According to ML-r2SCAN, SrTi2N2S2 (R-3m) has a predicted band gap of 0.54 eV.

According to ML-HSE06, SbAsPAuF12(001) surface (P21) (from the bulk band edges) has an ionization energy of 9.84 eV.

According to ML-r²SCAN+rVV10, the tin–platinum anti-site defect pair in Y2Sn2TePt2S10 (I-4m2) (charge: 0) has an energy to exchange two nearby atoms of 0.46 eV.

At the ML-r²SCAN+rVV10 level, C9H9ClN4O (P-1) shows a hole mass of 7.7 m_e.

According to ML-r²SCAN+rVV10, amorphous B0.135C0.635N0.229:H (4 at.% H, density 2.354 g/cm³) (remark: a learned potential made the glass) has a Young's modulus of 260 GPa.

According to ML-r2SCAN, Hf2Os3Al (R-3m) has a bulk modulus of 236 GPa.

According to ML-r²SCAN+rVV10 with HSE06 band edges, a Cu(100) (Fm-3m)/Sb2S3(100) (Pnma) stack (remark: this method failed a lab check) has an electron barrier of 0.60 eV.

At the ML-r2SCAN level, YAl3N4 (Pmn21) shows a formation energy of -1.53 eV/atom.

At the ML-r²SCAN+rVV10 level, La3TaO7(110) (Cmcm)/YF3(101) (Pnma) (remark: this method failed a lab check) shows a work of separation of 1.30 J/m².

At the ML-r²SCAN+rVV10 level, amorphous Ba0.64Bi0.36Ox (remark: a learned potential made the glass) shows a formation energy of -2.25 eV/atom.

At the ML-r²SCAN+rVV10 level, a neutral vacant sulfur site (Va_S) in Ti3S (P4/nmm) (S-rich growth conditions) shows a formation energy of 4.41 eV.

According to ML-r²SCAN+rVV10, a stack of two VOF3 monolayers (remark: this method failed a lab check) has a work of separation of 0.230 J/m².